crystal, space group, method, remark, result
Ga0.8125In0.1875As/In0.125Ga0.875As0.8125P0.1875 heterostructure (substrate: GaP(001)), -, ML-HSE06+SOC, this method failed a lab check, hole barrier from the first layer into the second 0.14 eV
monoclinic Ga2RhV3O12, C2/m, ML-r2SCAN+U, -, static permittivity 27.1
amorphous As0.11Sb0.21Se0.68, -, an ML model of a learned potential, -, density 4.84 g/cm³
triclinic Zr15MoO32, P1, ML-r2SCAN, -, mean electron mass 12.9 electron masses
silver niobate/potassium metaantimonate heterostructure (substrate: KTa0.25Nb0.75O3(001)), -, an ML model of a dielectric-dependent hybrid+SOC, this method failed a lab check, hole barrier from the first layer into the second 1.00 eV
amorphous Hf0.43Zr0.31Si0.26O2, -, ML-r2SCAN+rVV10, a learned potential made the glass, density 6.31 g/cm³
cubic sodium sulfide (111)/cubic strontium titanate (100) interface, -, ML-r2SCAN+rVV10 with HSE06 band edges, -, valence offset (film less substrate) 1.24 eV
monoclinic Fe(C4H8Cu2)Cl2·2H2O, P2_1/c, ML-r2SCAN+rVV10, -, energy of formation -0.40 eV per atom
amorphous Zn0.58Ge0.36Sn0.06O1.42, -, ML-r2SCAN, a learned potential made the glass, static dielectric constant 11.3
orthorhombic LaGa3O6(100) surface, Pna2_1, ML-r2SCAN+U, -, surface energy 1.19 J/m²
trigonal K3ICl2, P-3m1, ML-HSE06, -, estimated band gap 4.95 eV
orthorhombic Sr4Rh, Cmmm, ML-r2SCAN, -, mean linear thermal expansion at 300 K 16.9 ppm/K
"amorphous silicon aluminum yttrium oxynitride (Al/(Si+Al+Y) = 0.24, Y/(Si+Al+Y) = 0.09, N/(N+O) = 0.33)", -, ML-r2SCAN with HSE06's shift, a learned potential made the glass; this method failed a lab check, estimated Tauc gap 5.18 eV
Pnma HfSi(210) on P-3m1 CaMg2Bi2(0001), -, ML-r2SCAN+rVV10, this method failed a lab check, work of separation 1.19 J/m²
monoclinic Ge2IF3, C2/m, ML-r2SCAN, -, static permittivity 16.9
"amorphous hafnium barium oxynitride (Ba/(Hf+Ba) = 0.26, N/(N+O) = 0.11)", -, ML-r2SCAN with HSE06's shift, a learned potential made the glass; this method failed a lab check, estimated Tauc gap 4.27 eV